{"compound": "La2CuGe", "space_group": "Cm", "method": "ML-DFT (r2SCAN)", "plasma energy [eV]": 1.89}
{"compound": "Mo5Pt3O", "space_group": "P63/mcm", "method": "ML-DFT (r2SCAN)", "plasma energy [eV]": 3.22}
{"compound": "Sc2AuCu", "space_group": "Amm2", "method": "ML-DFT (r2SCAN)", "plasma energy [eV]": 3.70}
{"compound": "Ir3Pt4Ag2", "space_group": "P3m1", "method": "ML-DFT (r2SCAN)", "plasma energy [eV]": 6.00}
{"compound": "YAlGa3", "space_group": "Pm-3m", "method": "ML-DFT (r2SCAN)", "plasma energy [eV]": 6.28}
{"compound": "Sr5Au2", "space_group": "C2/c", "method": "ML-DFT (r2SCAN)", "plasma energy [eV]": 2.16}
{"compound": "Hf4GaSnN2", "space_group": "P-6m2", "method": "ML-DFT (r2SCAN)", "plasma energy [eV]": 4.68}
{"compound": "BaPtAs", "space_group": "I41md", "method": "ML-r2SCAN+rVV10", "plasma energy [eV]": 3.08}